Surrogate-model predictions

Crystal & Functional & Remark & Result \\
\hline
ZrRu (110) (Pm$\bar{3}$m)/Nd$_{2}$O$_{2}$Se (01$\bar{1}$1) (P$\bar{3}$m1) stack & ML-estimated r2SCAN+rVV10 & this method failed a lab check: work of separation & work of separation (WoS) 1.67 J/m2 \\
ZrNi$_{3}$ (0001) (P6$_{3}$/mmc)/AlInN$_{2}$ (100) (Pmc2$_{1}$) [wurtzite (11-20)] stack & ML-estimated r2SCAN+rVV10 & this method failed a lab check: work of separation & work of separation (WoS) 2.68 J/m2 \\
Fe$_{3}$C (110) (Pnma)/YbSi$_{2}$ (11$\bar{2}$0) (P6/mmm) stack & ML-estimated r2SCAN+rVV10 & - & work of separation (WoS) 2.54 J/m2 \\
R-3c InF3(01-12) on R-3 ZnSnF6(01-12) & ML-estimated r2SCAN+rVV10 & - & work of separation (WoS) 1.37 J/m2 \\
Ta$_{2}$C (01$\bar{1}$1) (anti-CdI2 structure) covered by Ag (001) & ML-estimated r2SCAN+rVV10 & this method has passed no lab check, and failed one on pairs that react & interfacial cleavage energy 2.58 J/m2 \\
LaAlO$_{3}$ (110) (Pm$\bar{3}$m)/TiO$_{2}$ (112) (I4$_{1}$/amd) stack & ML-estimated r2SCAN+rVV10 & - & work of separation (WoS) 2.02 J/m2 \\
Th (111) (Fm$\bar{3}$m)/BaCO$_{3}$ (001) (Pnma) stack & ML-estimated r2SCAN+rVV10 & this method failed a lab check: work of separation & work of separation (WoS) 0.78 J/m2 \\
AlB$_{2}$ (0001) (P6/mmm)/InAs (100) (F$\bar{4}$3m) stack & ML-estimated r2SCAN+rVV10 & this method failed a lab check: work of separation & work of separation (WoS) 1.56 J/m2 \\
I4/mmm Y2BiO2(001) on I4/m Zr5Te4(110) & ML-estimated r2SCAN+rVV10 & - & work of separation (WoS) 1.42 J/m2 \\
MnPt (001) (P4/mmm)/CrB$_{4}$ (100) (Pnnm) stack & ML-estimated r2SCAN+rVV10 & - & work of separation (WoS) 5.65 J/m2 \\
Al (110) (Fm$\bar{3}$m)/La$_{2}$O$_{3}$ (110) (Ia$\bar{3}$) stack & ML-estimated r2SCAN+rVV10 & this method failed a lab check: work of separation & work of separation (WoS) 1.58 J/m2 \\
CoSn$_{2}$ (101) (I4/mcm)/Nb$_{5}$B$_{6}$ (010) (Cmmm) stack & ML-estimated r2SCAN+rVV10 & - & work of separation (WoS) 3.33 J/m2 \\
Pm-3m HoHg(110) on I4/mmm BaO2(001) & ML-estimated r2SCAN+rVV10 & this method failed a lab check: work of separation & work of separation (WoS) 3.52 J/m2 \\
MgBr$_{2}$ (0001) (P$\bar{3}$m1)/Cs$_{2}$TeBr$_{6}$ (111) (Fm$\bar{3}$m) stack & ML-estimated r2SCAN+rVV10 & - & work of separation (WoS) 0.18 J/m2 \\
R-3m HgIn(01-12) on P42/mnm ZnSb2O6(100) & ML-estimated r2SCAN+rVV10 & this method failed a lab check: work of separation & work of separation (WoS) 1.22 J/m2 \\
Pm-3m TbHg(100) on I4/mcm Nb5Si3(110) & ML-estimated r2SCAN+rVV10 & - & work of separation (WoS) 3.13 J/m2 \\
PdCoO$_{2}$ (01$\bar{1}$2) (R$\bar{3}$m)/ScCl$_{3}$ (0001) (R$\bar{3}$) stack & ML-estimated r2SCAN+rVV10 & this method failed a lab check: work of separation & work of separation (WoS) 0.37 J/m2 \\
Mo (100) (Im$\bar{3}$m)/Ca$_{4}$As$_{2}$O (001) (I4/mmm) stack & ML-estimated r2SCAN+rVV10 & this method failed a lab check: work of separation & work of separation (WoS) 1.96 J/m2 \\
ScAl$_{3}$ (111) (Pm$\bar{3}$m)/PrB$_{6}$ (111) (Pm$\bar{3}$m) stack & ML-estimated r2SCAN+rVV10 & - & work of separation (WoS) 2.8 J/m2 \\
TiRu (100) (Pm$\bar{3}$m)/Na (100) (Im$\bar{3}$m) stack & ML-estimated r2SCAN+rVV10 & - & work of separation (WoS) 1.42 J/m2 \\
PdAs$_{2}$ (100) (Pa$\bar{3}$)/TiNiSn (100) (F$\bar{4}$3m) stack & ML-estimated r2SCAN+rVV10 & this method failed a lab check: work of separation & work of separation (WoS) 2.64 J/m2 \\
BN (100) (F$\bar{4}$3m)/MgTi$_{2}$O$_{5}$ (110) (Cmcm) stack & ML-estimated r2SCAN+rVV10 & - & work of separation (WoS) 2.29 J/m2 \\
La-terminated La$_{2}$SiO$_{5}$ (010) (X1 oxyorthosilicate structure) covered by Cu (111) & ML-estimated r2SCAN+rVV10 & this method failed a lab check: a work of adhesion's change between two substrates & interfacial cleavage energy 0.95 J/m2 \\
BaAl$_{2}$Te$_{4}$ (100) (P4/nbm)/MgPdF$_{6}$ (11$\bar{2}$0) (R$\bar{3}$) stack & ML-estimated r2SCAN+rVV10 & - & work of separation (WoS) 1.75 J/m2 \\
LiPd (0001) (P$\bar{6}$m2)/Bi$_{4}$Se$_{3}$ (0001) (R$\bar{3}$m) stack & ML-estimated r2SCAN+rVV10 & - & work of separation (WoS) 1.45 J/m2 \\
InBi (102) (P4/nmm)/RbO (011) (Immm) stack & ML-estimated r2SCAN+rVV10 & this method failed a lab check: work of separation & work of separation (WoS) 0.44 J/m2 \\
Co$_{2}$FeAl (110) (Fm$\bar{3}$m)/Y$_{2}$C (10$\bar{1}$4) (R$\bar{3}$m) stack & ML-estimated r2SCAN+rVV10 & - & work of separation (WoS) 2.43 J/m2 \\
Pm-3m HoTl(110) on P4/mmm FePt(001) & ML-estimated r2SCAN+rVV10 & - & work of separation (WoS) 3.56 J/m2 \\
Ta$_{5}$B$_{6}$ (010) (Cmmm)/TiAl$_{3}$ (112) (I4/mmm) stack & ML-estimated r2SCAN+rVV10 & - & work of separation (WoS) 5.12 J/m2 \\
Nb (110) (Im$\bar{3}$m)/AgAlSe$_{2}$ (110) (I$\bar{4}$2d) stack & ML-estimated r2SCAN+rVV10 & this method failed a lab check: work of separation & work of separation (WoS) 2.41 J/m2 \\
Na$_{3}$OCl (100) (Pm$\bar{3}$m)/CdTe (110) (F$\bar{4}$3m) stack & ML-estimated r2SCAN+rVV10 & - & work of separation (WoS) 0.78 J/m2 \\
LaGa$_{2}$ (0001) (P6/mmm)/Nb (110) (Im$\bar{3}$m) stack & ML-estimated r2SCAN+rVV10 & - & work of separation (WoS) 3.49 J/m2 \\